| crystal | symmetry | theory | remark | result |
|---|---|---|---|---|
| SrYAgTe2Se | Cmcm, orthorhombic | ML-r2SCAN+rVV10 | - | energy distance from the lowest conduction band to the next 0.20 eV |
| I4/mmm Hf3Te2(001)/F-43m AlAs(100) | - | ML-r2SCAN+rVV10 with HSE06 band edges | this method failed a lab check | p-type barrier height 0.73 eV |
| Y2Pd2Pt4Tm | I4/mmm, tetragonal | ML-r²SCAN | - | RMS Fermi velocity 6.06 ×10⁵ m/s |
| C18H12InN6O4 | P-1, triclinic | ML-r2SCAN+rVV10 shifted to the HSE06 gap | - | direct optical absorption onset E_onset at 1 μm⁻¹ 3.07 eV |
| Ba4AuS3 | Pmmm, orthorhombic | ML-r2SCAN+rVV10 | - | interband imaginary permittivity ε″ at 1.25 eV 2.34 |
| Li2GeF6 | P21/c | ML-r2SCAN+rVV10 | - | vibrational free energy at 600 K -53 meV atom⁻¹ |
| SrAg2GeS4 | I222, orthorhombic | ML-r²SCAN | - | electron polaron effective mass 0.348 m_0 |
| Mo2Ti3Nb(VO4)6 | P1 | ML-r2SCAN+U shifted to the HSE06 gap | - | zero-frequency electronic birefringence Δn(0) 0.193 |
| Mg2HgBi | Fm-3m | ML-r²SCAN | - | magnetization M 0.000 μ_B/atom |
| K4Cr3MoO14 | P-1, triclinic | ML-r²SCAN | - | elastic stiffness C44 11.5 GPa |
| SrLa5Ta3Cu4Ru2 | C2 | ML-r²SCAN | - | density of states at the Fermi level 0.77 per eV per atom |
| Cu4FeSb | F-43m, cubic | ML-r²SCAN | - | interband imaginary permittivity ε″ at 5 eV 7.84 |
| Ti4Co2O11 | P-1, triclinic | ML-r2SCAN+U | - | Js 0.003 T |
| K3IrSi | P-4, tetragonal | ML-r²SCAN | - | ferromagnetic stabilization energy relative to the lowest competing magnetic order -1 meV per magnetic atom |
| C15H12V2O4 | P-1, triclinic | ML-r²SCAN | - | Eg (r2SCAN, no SOC) 2.15 eV |
| Y4ScCu5 | P4/mmm | ML-r²SCAN | - | vl 4.64 km s⁻¹ |